Task: estimate the ML-B3LYP result for Cd<sub>2</sub>S<sub>4</sub>Si in I-42m.
Answer: electronic part of the relative permittivity (ε<sub>el</sub>) 4.66

Task: estimate the ML-r²SCAN result for W<sub>7</sub>Co<sub>3</sub> metallic glass (remark: a learned potential made the glass).
Answer: density 16.56 g/cm3

Q: What does ML-r²SCAN give for FN<sub>3</sub>Pa<sub>2</sub> in P4<sub>2</sub>/mcm?
A: The hole effective mass m<sub>h</sub>* is 0.77 m0.

Q: What does ML-HSE06 + spin-orbit coupling give for an In<sub>0.125</sub>Ga<sub>0.875</sub>As<sub>0.4375</sub>P<sub>0.5625</sub>/Al<sub>x</sub>Ga<sub>1−x</sub>As (x = 0.875) heterostructure, pseudomorphic on GaAs(001) (remark: this method failed a lab check)?
A: The valence band offset ΔE<sub>v</sub> (positive if lower in the second layer) is 0.30 eV.

Q: What does ML-r²SCAN give for Ca<sub>7</sub>HfSr<sub>2</sub>Y<sub>2</sub>Zr in P4/mmm?
A: The incompressibility is 22.9 GPa.

Q: What does ML-r²SCAN give for amorphous Hf51Zr38Yb11 oxide (remark: a learned potential made the glass)?
A: The static relative permittivity is 20.8.

Task: estimate the ML-r²SCAN+rVV10 result for Ge<sub>3</sub>H<sub>7</sub>O<sub>2</sub>Se in P2<sub>1</sub>2<sub>1</sub>2<sub>1</sub>.
Answer: CBM effective mass 1.43 m0

Task: estimate the ML-RPBE result for the (0001) surface plane of GaMn<sub>2</sub>Ni<sub>3</sub> in P6<sub>3</sub>/mmc.
Answer: *CO adsorption energy ΔE from RPBE -1.36 eV